Estimated by a model fitted to DFT

crystal; theory; remark; work of separation [J/m²]
Cu2ZnGeTe4 (001) (I-4) with a MoGe2 (100) (Pnma) overlayer; ML-r2SCAN+rVV10; this method failed a lab check: work of separation; 1.43
FePt (101) (P4/mmm) with a Ti3SiC2 (0001) (P6_3/mmc) overlayer; ML-r2SCAN+rVV10; -; 4.68
ScNiBi (110) (F-43m) with a Cu (110) (Fm-3m) overlayer; ML-r2SCAN+rVV10; this method failed a lab check: work of separation; 2.5
V8N (100) (P4_2/mnm) with a ZrAl3 (001) (I4/mmm) overlayer; ML-r2SCAN+rVV10; -; 4.3
As2S3 (010) (P2_1/c) with an AlB2 (10-11) (P6/mmm) overlayer; ML-r2SCAN+rVV10; this method failed a lab check: work of separation; 0.93
RbAu (100) (Pm-3m) with a BeSe (100) (F-43m) overlayer; ML-r2SCAN+rVV10; -; 0.96
R-3m RbDyO2(0001) on R3m CsGeI3(11-20); ML-r2SCAN+rVV10; -; 0.26
IrGe (011) (Pnma) with a Hf3Te2 (001) (I4/mmm) overlayer; ML-r2SCAN+rVV10; -; 0.64
I4/mmm TiGa3(112) on Cmc21 Si2N2O(110); ML-r2SCAN+rVV10; this method failed a lab check: work of separation; 2.01
BaPd (010) (Cmcm) with a Nb4N5 (100) (I4/m) overlayer; ML-r2SCAN+rVV10; -; 1.59
NbIr (101) (P4/mmm) with a Ni (100) (Fm-3m) overlayer; ML-r2SCAN+rVV10; -; 5.04
Bi2Te3 (0001) (R-3m) with a Xe (111) (Fm-3m) overlayer; ML-r2SCAN+rVV10; -; 0.18
I41/amd Sn(100) on Pbam Bi2Al4O9(100); ML-r2SCAN+rVV10; this method failed a lab check: work of separation; 0.29
Nb3S4 (10-10) (P6_3/m) with a LaRh2 (110) (Fd-3m) overlayer; ML-r2SCAN+rVV10; -; 2.31
MgPd (100) (Pm-3m) with a Ti (10-11) (P6_3/mmc) overlayer; ML-r2SCAN+rVV10; -; 4.12
BaTe3 (001) (P-42_1m) with a Si (110) (Fd-3m) overlayer; ML-r2SCAN+rVV10; -; 0.92
Nb (111) (Im-3m) with a ScPd3 (100) (Pm-3m) overlayer; ML-r2SCAN+rVV10; -; 3.71
Fm-3m DyH2(111) on Pnma MoO3(100); ML-r2SCAN+rVV10; this method failed a lab check: work of separation; 2.4
Fm-3m Pb(100) on Cc Ga2S3(010); ML-r2SCAN+rVV10; this method failed a lab check: work of separation; 0.56
FeAl3Si2 (100) (Pbcn) with a HfB2 (10-11) (P6/mmm) overlayer; ML-r2SCAN+rVV10; -; 2.78
ZnS (110) (F-43m) with a NdPt2 (100) (Fd-3m) overlayer; ML-r2SCAN+rVV10; this method failed a lab check: work of separation; 1.69
ZrSi2 (021) (Cmcm) with a NbPd3 (101) (I4/mmm) overlayer; ML-r2SCAN+rVV10; -; 3.95
TbHg (110) (Pm-3m) with a LaGa2 (0001) (P6/mmm) overlayer; ML-r2SCAN+rVV10; -; 2.11
Pm-3m RuAl(100) on F-43m GaSb(100); ML-r2SCAN+rVV10; this method failed a lab check: work of separation; 4.08
Hf(0001) on ZnO(11−20) (wurtzite structure); ML-r2SCAN+rVV10; this method failed a lab check: a work of adhesion's change between two substrates; 3.84
MnSe (100) (Fm-3m) with a Ge (100) (Fd-3m) overlayer; ML-r2SCAN+rVV10; -; 0.97
SiGe (110) (F-43m) with a Ca3SiO (100) (Pnma) overlayer; ML-r2SCAN+rVV10; -; 1.68
Im-3m Ra(110) on Pm-3m TbZn(110); ML-r2SCAN+rVV10; -; 1.38
Fm-3m Ca(100) on I4/mmm TiGa3(001); ML-r2SCAN+rVV10; -; 2.02
Ba2ZrS4 (001) (I4/mmm) with a MoP2 (021) (Cmc2_1) overlayer; ML-r2SCAN+rVV10; this method failed a lab check: work of separation; 0.72
P-31m Ta2N(0001) on P63/mmc WB2(0001); ML-r2SCAN+rVV10; -; 7.28
CaMg2N2 (10-11) (P-3m1) with a Nb2Se (001) (C2/m) overlayer; ML-r2SCAN+rVV10; this method failed a lab check: work of separation; 1.41